{"formula": "In2CuCo4Fe", "sg": "#123", "case": "Cu/Fe site exchange, charge: 0", "xc": "ML-DFT (r2SCAN)", "energy to exchange two nearby atoms [eV]": -0.22}
{"formula": "CdCuSi3As5", "sg": "#43", "case": "temperature: 300", "xc": "ML-r²SCAN+rVV10", "mean lattice thermal conductivity with one isotope of each element at 300 K by the Boltzmann equation in r2SCAN [W/(m K)]": 5.7}
{"formula": "AuMg2CaSr", "sg": "#123", "xc": "ML-DFT (r2SCAN)", "plasma frequency [eV]": 4.08}
{"formula": "Cu9Mg2CaO12", "sg": "#65", "case": "at 300 K", "xc": "ML-DFT (r2SCAN)", "isotopically pure lattice thermal conductivity [W/(m K)]": 7.9}
{"formula": "H in Cu at 700 K", "xc": "ML-DFT (r2SCAN)", "free energy of segregation to grain boundaries [eV]": -0.20}
{"formula": "K2FeU3O11", "sg": "R-3c", "xc": "ML-r²SCAN+U", "remark": "without LO-TO splitting", "highest zone-center phonon [cm⁻¹]": 789}
{"formula": "film of Sn3Tc on amorphous Al2O3, interfacial oxygen 7 nm⁻²", "xc": "ML-DFT (r2SCAN)", "remark": "a learned potential made the glass", "unrelaxed work of separation [J/m²]": 1.89}
{"formula": "Au", "sg": "#225", "case": "dilute solid solution of titanium", "xc": "ML-DFT (r2SCAN)", "heat of solution from its element [eV]": -1.16}
{"formula": "SiSeS glass (atomic ratio Si:Se:S = 3:87:10)", "xc": "ML-r²SCAN with HSE06's shift", "remark": "a learned potential made the glass; this method failed a lab check", "predicted Tauc gap [eV]": 1.52}
{"formula": "Ga6IrNa", "sg": "#123", "xc": "ML-DFT (r2SCAN)", "bulk modulus [GPa]": 78}
{"formula": "Ge11W10.7Zn10.4Ga1.3O66.6 glass", "xc": "ML-r²SCAN+rVV10", "remark": "a learned potential made the glass", "Young's modulus [GPa]": 50.5}
{"formula": "WRh3/Si(110)", "xc": "ML-r²SCAN with HSE06 band edges", "remark": "this method failed a lab check", "electron barrier [eV]": 0.62}
{"formula": "amorphous Al0.8B0.2O1.5 on Ge", "xc": "ML-r²SCAN with hybrid band edges", "remark": "a learned potential made the glass; this method failed a lab check", "electron barrier [eV]": 3.21}
{"formula": "Ba3ZnTiWO9", "sg": "P3m1", "case": "(10-11) surface", "xc": "ML-DFT (r2SCAN)", "ionization energy [eV]": 4.93}
{"formula": "CsYTe2O6", "sg": "#62", "xc": "ML-DFT (r2SCAN)", "electron effective mass [electron masses]": 1.73}
{"formula": "Hf4O", "sg": "P2/m", "xc": "ML-r²SCAN+rVV10", "formation energy [eV per atom]": -1.21}
{"formula": "RaCa2As2", "sg": "P-3m1", "case": "Ca vacancy", "xc": "ML-r²SCAN with HSE06 band edges", "remark": "further charges may be stable", "transition level above valence band (+1/0) [eV]": 0.35}
{"formula": "SnGa6Te5", "sg": "#12", "xc": "ML-r²SCAN+rVV10", "predicted band gap [eV]": 0.00}
{"formula": "PtHgRb2Cl6", "sg": "#139", "xc": "ML-r²SCAN and r²SCAN+rVV10", "static dielectric constant": 8.6}
{"formula": "amorphous Ta80P11Si9", "xc": "ML-DFT (r2SCAN)", "remark": "a learned potential made the glass", "formation energy [eV/atom]": -0.20}
{"formula": "GaN–amorphous Y0.9B0.1O1.5 interface", "xc": "ML-r²SCAN with hybrid band edges", "remark": "a learned potential made the glass; this method failed a lab check", "electron barrier [eV]": 1.61}
{"formula": "AlNH glass (atomic ratio Al:N:H = 43:31:26, ρ = 2.048 g/cm³)", "xc": "ML-r²SCAN+rVV10", "remark": "a learned potential made the glass", "Young's modulus [GPa]": 151}
{"formula": "β-Al1.5In0.25Ga0.25O3/β-Ga1.25Al0.75O3 on a (−201) β-AlGaO3 substrate", "xc": "an ML model of a dielectric-dependent hybrid+SOC", "remark": "this method failed a lab check", "hole barrier from the first layer into the second [eV]": 0.01}
{"formula": "Bi22Nb12.9O65.2 glass", "xc": "ML-r²SCAN+rVV10", "remark": "a learned potential made the glass", "formation energy [eV/atom]": -2.04}
{"formula": "4H SiC(10-10) on BaZnOS(010)", "xc": "ML-r²SCAN+rVV10 with HSE06 band edges", "valence offset (film less substrate) [eV]": 0.73}
{"formula": "CaIrF5", "sg": "R32", "xc": "ML-DFT (r2SCAN)", "predicted band gap [eV]": 2.38}
{"formula": "Ir7Lu", "sg": "#225", "xc": "ML-r²SCAN, from the Fermi surface", "mean plasma frequency [eV]": 7.58}
{"formula": "In0.0625Al0.75Ga0.1875N/Ga0.5625Al0.4375N on a (0001) ZnO substrate", "xc": "ML-HSE06+SOC", "remark": "this method failed a lab check", "electron barrier from the first layer into the second [eV]": -0.20}
{"formula": "Fm-3m PbTe(100) on P41212 TeO2(110)", "xc": "ML-r²SCAN+rVV10 with HSE06 band edges", "valence offset (film less substrate) [eV]": 1.94}
{"formula": "CaSrC2O6", "sg": "#113", "xc": "ML-DFT (r2SCAN)", "predicted band gap [eV]": 5.47}
{"formula": "BeBr2", "sg": "P213", "xc": "ML-PBE0", "static dielectric constant": 4.26}
{"formula": "P6/mmm NbAu2(10-10) on Fm-3m NaBr(100)", "xc": "ML-r²SCAN+rVV10 with HSE06 band edges", "remark": "this method failed a lab check", "electron barrier [eV]": 0.92}